{"formula": "SnCl4", "sg": "P21/c", "xc": "ML-r2SCAN+rVV10", "ΔHf [eV atom⁻¹]": -1.19}
{"formula": "IrSbSe", "sg": "P213", "case": "P_{Se}", "xc": "ML-r2SCAN with HSE06 band edges", "remark": "further charges may be stable", "(-1/0) defect level above the top of the valence band [eV]": 0.09}
{"formula": "Zr2Pt2Cu2TlTa", "sg": "P-4m2", "xc": "ML-r2SCAN", "modulus of rigidity (G) [GPa]": 39.8}
{"formula": "SrY2F8", "sg": "C2/m", "xc": "ML-r2SCAN", "hole eff. mass [mₑ]": 5.8}
{"formula": "ZrTe2O8", "sg": "C2/c", "xc": "ML-r2SCAN", "static dielectric constant": 13.8}
{"formula": "melt-quenched amorphous Zn–Ga–Sn–O (28 at.% Zn, 10.7 at.% Ga, 5.8 at.% Sn and 55.6 at.% O)", "xc": "ML-r2SCAN+rVV10", "remark": "a learned potential made the glass", "density (d) [g/cm3]": 5.68}
{"formula": "PtRh on amorphous HfO2", "xc": "ML-r2SCAN", "remark": "a learned potential made the glass; this method failed a lab check", "effective work function [eV]": 4.94}
{"formula": "NaNiVO4", "sg": "Cmcm", "xc": "ML-GW (G0W0@r2SCAN)", "estimated Eg [eV]": 3.89}
{"formula": "NaVO3", "sg": "R-3", "case": "(11-26) slab, from the bulk band edges", "xc": "ML-r2SCAN", "ionisation energy [eV]": 7.12}
{"formula": "LuOF", "sg": "P21/c", "case": "neutral Lu vacancy, Lu-rich", "xc": "ML-r2SCAN", "formation energy E_f [eV]": 14.69}
{"formula": "film of Pr0.6Mg0.4O1.3 on tungsten disulfide monolayer", "xc": "ML-r2SCAN with hybrid band edges", "remark": "a learned potential made the glass; this method failed a lab check; 4f levels left out", "conduction band offset (barrier for electrons) [eV]": 3.17}
{"formula": "tungsten(110)/carbon(001) (diamond structure) interface", "xc": "ML-r2SCAN+rVV10", "remark": "this method failed a lab check", "ideal work of separation (W_sep) [J/m^2]": 4.58}